Calculated results with some random noise added

Calculations on the Mg_Al-N_O complex in α-Al2O3 with approximate HSE06 yield a pair binding energy (Mg_Al(-1) + N_O(+3) → Mg_Al–N_O(+2)) of 1.8 eV.
Calculations on a complex of La on the Sr site and a Ti vacancy in tetragonal SrTiO3 in I4/mcm with approximate HSE06 (remark: sensitive to the host's soft mode; the perfect host can distort, which the reference lacks; La_Sr–v_Ti can rearrange into a lower defect; v_Ti can rearrange into a lower defect) yield a binding energy for E_F pinned at the conduction band's bottom of -0.03 eV.
With approximate HSE06, we obtain for an extra, interstitial H atom paired with a H atom at an interstitial site in crystalline InGaZnO4, with Ga and Zn ordered in rows (remark: at or just beyond a band edge in HSE06) a ε(+2/0) measured down from the conduction band edge of -0.16 eV.
With approximate HSE06, we obtain for the Al_Ga substitutional defect with F on the O sublattice as its nearest neighbour in monoclinic Ga2O3 a defect-pair binding energy for Al_Ga(0) + F_O(+1) → Al_Ga–F_O(+1) of -0.03 eV.
Calculations on the nearest-neighbour pair of As at a site normally held by N and As on the N sublattice in wurtzite GaN with approximate HSE06 yield a reaction energy gain for As_N(+1) + As_N(+1) → As_N–As_N(+2) of 1.28 eV.
With approximate r2SCAN, we obtain for diffusing Be interstitials [+2] in SnO2 in P42/mnm (rutile) a migration enthalpy (along [0 0 1]) of 0.78 eV.
Calculations on the C_Si-O_C pair in 3C-SiC in F-43m with approximate HSE06 yield an energy lowering upon pairing, C_Si(0) + O_C(+2) → C_Si–O_C(+2) of 1.61 eV.
With approximate HSE06, we obtain for germanium replacing an yttrium atom paired with a vacancy on the oxygen site in cubic Y2O3 in Ia-3 (remark: some electrons of Ge_Y(-3) may be the host's own) a pair binding energy (Ge_Y(-3) + v_O(0) → Ge_Y–v_O(-3)) of 1.86 eV.
Calculations on a complex of magnesium at a boron site and an extra, interstitial hydrogen atom in BN in F-43m with approximate HSE06 yield an equilibrium binding energy at mid-gap of 1.65 eV.
With approximate HSE06, we obtain for the first-neighbour pair formed by one Zr atom in place of a host Sc atom and the Si-on-Sc substitution in cubic Sc2O3 in Ia-3 a pair binding energy at total charge +2 of -0.15 eV.
With approximate HSE06, we obtain for Mg in place of one Si atom paired with a N vacancy in beta-Si3N4 in P63/m a neutral-state association energy of 4.87 eV.
Calculations on the S_O-H_i pair in α-quartz SiO2 in P3221 with approximate HSE06 yield a +1/-1 charge-state transition energy above the VBM of 5.2 eV.
Calculations on substitutional Nb on the Zr site and Ca occupying one Zr site side by side in monoclinic ZrO2 with approximate HSE06 yield a binding energy of the complex formed via Ca_Zr(-2) + Nb_Zr(0) → Ca_Zr–Nb_Zr(-2) of 0.48 eV.
Calculations on the La_Zr-Si_Hf complex in HfZrO4 in Pc (an ordered alloy) with approximate HSE06 yield a fixed-charge binding energy (q = -1) of 0.76 eV.
Calculations on F on O's site next to Ga on Mg's site in rock-salt MgO with approximate HSE06 yield a binding energy for E_F pinned at the conduction band's bottom of 1.36 eV.
Calculations on interstitial Au diffusion in HfSiO4 in I41/amd (zircon-type, charge -1) with approximate r2SCAN yield a migration energy (along [0 0 1]) of 0.29 eV.
With approximate r2SCAN, we obtain for Zn(Ru) diffusing via V(Ru) in Ru (hcp) a kinetic barrier to long-range diffusion (in all three dimensions) of 1.63 eV.
With approximate HSE06, we obtain for a vacancy of Hf next to interstitial H in HfO2 in Pca21 (remark: v_Hf(-4) may not be converged; v_Hf can rearrange into a lower defect) an energy released by the reaction v_Hf(-4) + H_i(+1) → v_Hf–H_i(-3) of 2.74 eV.
Calculations on the Ga_Si-Te_Si complex in diamond cubic Si in Fd-3m with approximate HSE06 yield a transition level above valence band (+1/0) of 1.27 eV.
With approximate HSE06, we obtain for substitutional Be on the Ga sublattice paired with a Sn_Ga substitution in zinc-blende GaAs in F-43m a fixed-charge binding energy (q = 0) of 0.18 eV.
Calculations on substitutional Zn on the In sublattice in bixbyite In2O3 in Ia-3 with approximate HSE06 (remark: the host may rearrange around Zn_In(+1)) yield a transition level above valence band (+1/0) of 0.09 eV.
Calculations on the Ca_Al-Hf_Al pair in wurtzite AlN in P63mc with approximate HSE06 yield a binding energy (positive if they attract) (Ca_Al(-1) + Hf_Al(0) → Ca_Al–Hf_Al(-1)) of -0.06 eV.
Calculations on interstitial S in charge state 0 in Si2N2O (orthorhombic) with approximate r2SCAN yield a migration barrier (along [0 0 1]) of 0.62 eV.
Calculations on one F atom in place of a host O atom as a nearest neighbour of a vacancy on the La sublattice in rhombohedral LaAlO3 in R-3c with approximate HSE06 yield an energy lowering upon pairing, F_O(+1) + v_La(-1) → F_O–v_La(0) of 0.37 eV.
With approximate HSE06, we obtain for Be on B's site next to a vacancy of B in zinc-blende BAs (remark: at or just beyond a band edge in HSE06) a transition level above valence band (+1/0) of 0.35 eV.
Calculations on the Al_C-Ge_C pair in cubic diamond (C) with approximate HSE06 yield a binding energy of the +1 complex of 2.26 eV.
With approximate HSE06, we obtain for interstitial Ti diffusion in Ge in Fd-3m (diamond-cubic, charge +1, unpaired electrons: 3) a migration energy (in all three dimensions) of 1.25 eV.
Calculations on substitutional Y on the Ti site directly beside Al at a site normally held by Ti in anatase TiO2 with approximate HSE06 yield a 0/-2 level, VBM-referenced of 1.57 eV.
Calculations on interstitial H beside a Si_Ge substitution in quartz-type GeO2 with approximate HSE06 yield a complex binding energy, Si_Ge(0) + H_i(+1) → Si_Ge–H_i(+1) of 0.35 eV.